YAgCaTe3 [Cmcm, No. 63]
functional: ML-r2SCAN+rVV10
mh*: 0.47 m_0